Estimates, from a fitted model

# ML-estimated formation enthalpy [eV/atom]; ML-estimated linear coefficient of thermal expansion [ppm/K]; ML-estimated shear modulus [gigapascals]; ML-estimated incompressibility [GPa]; ML-estimated thermal conductivity [W/(m K)]
Nb3Re5: -0.16 6.4 109 298 16
AsLi5O4Se: -1.93 20.8 30.9 53 2.0
VZn: -0.06 11.7 68 127 35
NdSc: -0.09 11.7 21.3 42.2 11
Cu0.8Ni0.2AsH4O5.5: -1.15 12.9 23.8 44.7 2.6
In5Sn3: -0.04 24.5 9.2 42.4 30
As3Ca5Rb2Sb3: -0.95 20.3 17.9 31.4 1.2
Cl3In [R-3c, no. 167]: -1.41 30.9 8.7 13.3 1.7
Cl6LaNaRb2: -2.44 30.8 9.2 18.5 0.79
CoMn [P6/mmm]: -0.13 10.8 88 159 51
Al2Eu3: -0.36 22.5 19.9 29.8 2.4
Sr3N2: -0.70 15.6 27.1 61 2.4
Br6Cs3Sc [Fm-3m, no. 225]: -2.10 32.0 6.7 13.4 0.52
Co2CrI7: -0.38 23.6 8.8 15.5 0.9
WSe0.4S1.6 [P63/mmc]: -0.86 7.4 41.8 57 57
CsO4Tc: -1.78 43.4 7.7 16.9 1.5
MnPt2N4 [P-1]: 0.12 8.2 71 158 16
O6Sc2Te: -2.78 5.4 88 182 13
LiSb3 [C2/m, no. 12]: -0.22 17.7 15.6 31.9 12
LiClO3: -0.78 44.1 15.5 27.4 1.7
CeMg2 [P63/mmc, no. 194]: -0.12 15.5 19.2 37.5 11
CaKN: -0.49 20.3 20.8 47.8 3.5
HO3V: -1.91 22.1 22.9 33.6 2.8
K4LaPdCl11: -1.90 34.9 7.9 17.0 0.78
CdPt: -0.38 13.8 48.7 154 160
Te3W2: -0.16 9.2 17.3 39.1 3.9
CeRu2V: -0.39 7.7 47.8 158 9
CdF6Zr: -3.42 8.1 18.6 21.6 2.7
CeGdMn2: -0.13 13.4 26.1 50.1 4.3
Lu2Ni2O5: -2.65 10.6 76 170 4.1
CsAuBr4: -0.88 38.0 4.68 10.7 0.39
C4LiN4Na3: -0.26 29.2 9.1 18.6 2.3